Sc3B2 in P4/mmm
functional: ML-r2SCAN
formation energy: -0.40 eV per atom